Rough figures, taken from calculations and perturbed at random

baddeleyite-type hafnium oxide, (Ca$_{Hf}$–Ti$_{Hf}$) defect complex by approximate HSE06 (remark: the host may rearrange around Ca_Hf–Ti_Hf(+2); the host may rearrange around Ca_Hf–Ti_Hf(+1)) => transition level above valence band (+2/+1) 0.86 eV
zinc-blende gallium arsenide, (As$_{Ga}$–C$_{As}$) defect complex by approximate HSE06 => binding energy (positive if they attract) (Fermi level at mid-gap) 0.17 eV
zinc telluride (F$\bar{4}$3m, no. 216), Cl$_{i}$ diffusion, zinc-blende, q=-1 by approximate r2SCAN => migration barrier (in all three dimensions) 1.26 eV
diamond cubic silicon, (Sb$_{Si}$–Cl$_{i}$) defect complex by approximate HSE06 => binding energy (positive if they attract) (Sb_Si(+1) + Cl_i(0) + e⁻ → Sb_Si–Cl_i(0)) 0.85 eV
cubic indium oxide, (Hf$_{In}$–N$_{O}$) defect complex by approximate HSE06 (remark: Hf_In–N_O(+3) has rearranged away from the named sites) => transition level above valence band (+3/+2) 0.66 eV
α-Al2O3 (R-3c), C on Al's site next to Hf on Al's site by approximate HSE06 (remark: C_Al–Hf_Al(-2) has rearranged away from the named sites; C_Al–Hf_Al(-3) has rearranged away from the named sites; the host may rearrange around C_Al–Hf_Al(-3)) => transition level above valence band (-2/-3) 5.74 eV
low quartz (silica), (Ga$_{Si}$–S$_{O}$) defect complex by approximate HSE06 => binding energy (positive if they attract) (Ga_Si(-1) + S_O(+1) → Ga_Si–S_O(0)) 1.84 eV
zincite (zinc oxide), (Cu$_{Zn}$–Sn$_{Zn}$) defect complex by approximate HSE06 (remark: at or just beyond a band edge in HSE06) => transition level above valence band (+1/0) 3.51 eV